Estimated by a model fitted to DFT

quartz (SiO₂) (No. 154), C interstitial defect next to an Y-on-Si substitution by estimated DFT-HSE06 => binding energy (positive if they attract) (Y_Si(0) + C_i(+2) → Y_Si–C_i(+2)) 1.86 eV
AlAs, As monovacancy next to a Sc-on-Al substitution by ML-DFT-HSE06 => binding energy (positive if they attract) (Sc_Al(0) + v_As(0) → Sc_Al–v_As(0)) 0.89 eV
wurtzite GaN (P63mc), La on Ga's site next to Mg on Ga's site by ML-predicted DFT-HSE06 => binding energy (positive if they attract) (La_Ga(0) + Mg_Ga(-1) → La_Ga–Mg_Ga(-1)) 0.04 eV
HfO2 (Pca21), Si on Hf's site next to W on Hf's site by surrogate DFT-HSE06 => binding energy (positive if they attract) (Si_Hf(0) + W_Hf(0) → Si_Hf–W_Hf(0)) 0.14 eV
Si, substitutional Pd impurity next to a substitutional C impurity by ML-estimated DFT-HSE06 => binding energy (positive if they attract) (C_Si(0) + Pd_Si(-1) → C_Si–Pd_Si(-1)) 0.52 eV
corundum (Al₂O₃), O monovacancy next to a Be-on-Al substitution by ML-DFT-HSE06 => binding energy (positive if they attract) (between neutral defects) 3.97 eV
hexagonal La₂O₃ (No. 164), N-on-O substitution next to a N-on-O substitution by ML-predicted DFT-HSE06 => binding energy (positive if they attract) (between neutral defects) 0.68 eV
cubic Sc₂O₃ (No. 206), W-on-Sc substitution next to a Fe-on-Sc substitution by ML-estimated DFT-HSE06 => binding energy (positive if they attract) (Fe_Sc(+1) + W_Sc(+3) → Fe_Sc–W_Sc(+4)) -0.54 eV
rhombohedral LaAlO3 (R-3c), Mg on Al's site next to Mo on Al's site by estimated DFT-HSE06 => binding energy (positive if they attract) (Mg_Al(-1) + Mo_Al(+1) → Mg_Al–Mo_Al(0)) 0.24 eV
beta-Si₃N₄ (No. 176), Li interstitial defect next to a Se-on-N substitution by ML-DFT-HSE06 => binding energy (positive if they attract) (Fermi level at mid-gap) -0.55 eV
CuAu-type In₀.₅Ga₀.₅As, Si-on-Ga substitution next to a Hf-on-Ga substitution, an ordered alloy by ML-DFT-HSE06 => binding energy (positive if they attract) (Hf_Ga(+1) + Si_Ga(+1) → Hf_Ga–Si_Ga(+2)) -0.26 eV
cubic BAs (F-43m), As on B's site next to interstitial O by ML-estimated DFT-HSE06 => binding energy (positive if they attract) (As_B(0) + O_i(0) → As_B–O_i(0)) 0.34 eV
zinc-blende Si₀.₅Ge₀.₅ (No. 216), Mg-on-Si substitution next to an Au-on-Ge substitution, an ordered alloy by surrogate DFT-HSE06 => binding energy (positive if they attract) (Au_Ge(0) + Mg_Si(0) → Au_Ge–Mg_Si(0)) 1.33 eV
tungstenite (WS₂) (No. 194), O-on-S substitution next to an As-on-S substitution by surrogate DFT-HSE06 => binding energy (positive if they attract) (Fermi level at the valence band's top) 0.03 eV
beta-Ga₂O₃, Zn-on-Ga substitution next to a W-on-Ga substitution by estimated DFT-HSE06 => binding energy (positive if they attract) (W_Ga(+3) + Zn_Ga(-1) → W_Ga–Zn_Ga(+2)) 1.35 eV
ZnO, Cl-on-O substitution next to a C-on-Zn substitution by ML-estimated DFT-HSE06 => binding energy (positive if they attract) (between neutral defects) 1 eV